Surrogate-model predictions

Crystal; Space group; System; Theory; Remark; Result
C-type Sc2O3; -; complex of a Nb_Sc substitution and a Nb atom occupying a Sc site; ML-predicted HSE06; -; fixed-charge binding energy (q = +3) -0.24 eV
cuprite Cu2O; -; Ar in interstitial configuration, q = 0; ML-predicted r2SCAN; -; rate-limiting migration barrier 0.33 eV
bixbyite In2O3; Ia-3; extra, interstitial Na atom beside Hf replacing an In atom; estimated HSE06; -; binding energy of the neutral pair -0.32 eV
4H-SiC; -; single S atom replacing C adjacent to Zn at a site normally held by Si; ML-HSE06; shallow levels aren't counted; transition level above valence band (+1/0) 0.14 eV
β-Si3N4; -; As_Si-V_N complex; ML-predicted HSE06; -; binding energy evaluated at the conduction band's bottom 0.57 eV
wurtzite AlN; -; Ca_Al-N_i complex; surrogate HSE06; shallow levels aren't counted; -1/-2 level, VBM-referenced 3.42 eV
HfSiO4; I41/amd; Co on interstitial sites in charge state +2, zircon-type; surrogate r2SCAN; -; migration barrier 0.58 eV
monoclinic ZrO2; -; complex of Zn in place of one Zr atom and a vacant O site; ML-estimated HSE06; -; pair binding energy (Zn_Zr(-2) + v_O(+2) → Zn_Zr–v_O(0)) 1.79 eV
C; Fd-3m; N_C-Sc_C complex; estimated HSE06; -; binding energy (positive if they attract) (between neutral defects) 5.29 eV
wurtzite GaN; P63mc; Sc on Ga's site next to Ta on Ga's site; ML-HSE06; -; defect-pair binding energy for Sc_Ga(0) + Ta_Ga(0) → Sc_Ga–Ta_Ga(0) 0.28 eV
low quartz (SiO2); -; V_Si-H_i pair; estimated HSE06; shallow levels aren't counted; -1/-2 level below the conduction band minimum 2.89 eV
cubic InP; F-43m; Si in place of one P atom next to an extra, interstitial N atom; ML-predicted HSE06; shallow levels aren't counted; +3/0 level relative to the VBM 0.03 eV